Estimates from a network trained on simulations (not simulated directly).

[ML-r²SCAN+U] RbBCr₂O₈ (C2/m, monoclinic): hole DOS mass mdh = 6 m_e